Estimates for ideal, clean interfaces

crystal & method & remark & work of separation W$_{sep}$ [J/m²] \\
\hline
Nb$_{3}$B$_{2}$(100) (P4/mbm)/RuAl(110) (Pm$\bar{3}$m) interface & ML-r2SCAN+rVV10 & - & 4.78 \\
Zr$_{5}$Al$_{3}$C(0001) (P6$_{3}$/mcm)/CdBr$_{2}$(0001) (P6$_{3}$mc) interface & ML-r2SCAN+rVV10 & this method failed a lab check: work of separation & 1.02 \\
YSi(010) (Cmcm)/SrH$_{2}$(100) (Pnma) interface & ML-r2SCAN+rVV10 & this method failed a lab check: work of separation & 1.13 \\
TaN(10$\bar{1}$1) (P$\bar{6}$m2)/Ga$_{4}$GeO$_{8}$(001) (C2/m) interface & ML-r2SCAN+rVV10 & this method failed a lab check: work of separation & 3.42 \\
LaRh(001) (Cmcm)/Ba$_{5}$Nb$_{4}$O$_{15}$(0001) (P$\bar{3}$m1) interface & ML-r2SCAN+rVV10 & this method failed a lab check: work of separation & 1.22 \\
Pnnm NiSb2(110) on R-3c Ni3C(01-12) & ML-r2SCAN+rVV10 & - & 3.11 \\
Pmmn Cu3Al(100) on R-3m PtCoO2(01-12) & ML-r2SCAN+rVV10 & - & 2.44 \\
PtSi(100) (Pnma)/Ir$_{4}$Si$_{5}$(001) (P2$_{1}$/m) interface & ML-r2SCAN+rVV10 & - & 3.9 \\
MoB(001) (I4$_{1}$/amd)/PbTiO$_{3}$(110) (Pm$\bar{3}$m) interface & ML-r2SCAN+rVV10 & this method failed a lab check: work of separation & 1.69 \\
I-4 Ni3P(110) on I4/mmm Ba2ZnN2(001) & ML-r2SCAN+rVV10 & this method failed a lab check: work of separation & 1.17 \\
Pm-3m Ni3Si(110) on R-3 ZnSnF6(01-12) & ML-r2SCAN+rVV10 & this method failed a lab check: work of separation & 0.87 \\
PbSe(100) (Fm$\bar{3}$m)/TlInTe$_{2}$(211) (I4/mcm) interface & ML-r2SCAN+rVV10 & - & 0.42 \\
HfB$_{12}$(100) (Fm$\bar{3}$m)/HfS$_{3}$(001) (P2$_{1}$/m) interface & ML-r2SCAN+rVV10 & this method failed a lab check: work of separation & 0.82 \\
P6/mmm LaCu2(10-11) on R-3c LaAlO3(01-12) & ML-r2SCAN+rVV10 & this method failed a lab check: work of separation & 1.64 \\
VTc(110) (Pm$\bar{3}$m)/Na$_{2}$Te(110) (Fm$\bar{3}$m) interface & ML-r2SCAN+rVV10 & this method failed a lab check: work of separation & 1.21 \\
K(110)–zinc blende-structured SiC(110) interface & ML-r2SCAN+rVV10 & this method failed its lab check & 1.03 \\
R-3m KTbS2(10-11) on C2/m As2Te3(001) & ML-r2SCAN+rVV10 & - & 0.4 \\
Pt$_{3}$Si(10$\bar{1}$) (C2/m)/Bi$_{2}$Al$_{4}$O$_{9}$(010) (Pbam) interface & ML-r2SCAN+rVV10 & this method failed a lab check: work of separation & 1.13 \\
ScNi$_{2}$(111) (Fd$\bar{3}$m)/Au(111) (Fm$\bar{3}$m) interface & ML-r2SCAN+rVV10 & - & 3.48 \\
YbIn(110) (Pm$\bar{3}$m)/TiC(100) (Fm$\bar{3}$m) interface & ML-r2SCAN+rVV10 & - & 2.2 \\
F-43m ZnTe(110) on R-3 Ba2BiSbO6(0001) & ML-r2SCAN+rVV10 & - & 0.4 \\
Pm(0001) (P6$_{3}$/mmc)/MgBr$_{2}$(0001) (P$\bar{3}$m1) interface & ML-r2SCAN+rVV10 & this method failed a lab check: work of separation & 0.73 \\
Nb$_{2}$AlC(0001) (P6$_{3}$/mmc)/FePt(100) (P4/mmm) interface & ML-r2SCAN+rVV10 & - & 5.24 \\
TiGa$_{3}$(112) (I4/mmm)/Ni$_{3}$B(011) (Pnma) interface & ML-r2SCAN+rVV10 & - & 3.87 \\